Values estimated by a neural network for possibly hypothetical materials:

With ML-DFT-r2SCAN, we obtain for YLa3O6 (P21/m) an ion-clamped dielectric constant (r²SCAN) of 4.30.
Calculations on potassium wolframate (K$_{2}$WO$_{4}$) (P$\bar{1}$, #2) with ML-DFT-r2SCAN yield an ion-clamped dielectric constant (r²SCAN) of 2.56.
Calculations on LiNb3Mo3Au6O20 (P-1) with ML-r²SCAN0 yield a high-frequency dielectric constant of 5.10.
Calculations on Cs$_{2}$HfO$_{3}$ (Cmcm, #63) with ML-PBE0 yield a high-frequency dielectric constant of 3.11.
With ML-DFT-HSE06, we obtain for Fe8Po3O12 (Fm-3m) a high-frequency dielectric constant of 7.34.
Calculations on Ba2HfCO6 (Pm) with ML-DFT-HSE06 yield a high-frequency dielectric constant of 3.48.
Calculations on Sr2PaF11 (Ibam) with ML-HSE06, on the structure from r²SCAN yield an electronic contribution to the relative permittivity at the HSE06 level of 2.30.
Calculations on ZnV$_{2}$(PO$_{4}$)$_{2}$F$_{2}$ (Aea2, #41) with ML-r²SCAN+U and HSE06 yield a high-frequency dielectric constant of 3.06.
With ML-DFT-r2SCAN, we obtain for CsHfReN4 (Pna21) a high-frequency dielectric constant of 4.58.
With ML-DFT-r2SCAN, we obtain for BeAl$_{3}$GeBMo$_{3}$N$_{10}$ (P1, #1) an ion-clamped dielectric constant (r²SCAN) of 8.5.
Calculations on La$_{10}$Zn$_{6}$O$_{21}$ (Fmm2, #42) with ML-DFT-HSE06 yield a high-frequency dielectric constant of 4.17.
With ML-r²SCAN and r²SCAN+rVV10, we obtain for AgMgAlSe$_{3}$ (Cm, #8) a high-frequency dielectric constant of 5.45.
With ML-DFT-r2SCAN, we obtain for Sr$_{2}$PtHfO$_{6}$ (P1, #1) a high-frequency dielectric constant of 5.28.
Calculations on BaMg$_{2}$Y$_{6}$Te$_{12}$ (P$\bar{6}$, #174) with ML-DFT-r2SCAN yield a high-frequency dielectric constant of 8.3.
Calculations on Zn$_{2}$SnS$_{4}$ (I$\bar{4}$, #82) with ML-DFT-HSE06 yield a high-frequency dielectric constant of 5.54.
With ML-PBEsol+U, on the structure from r²SCAN+U, we obtain for Fe4CoO5 (C2/m) a high-frequency dielectric constant of 6.58.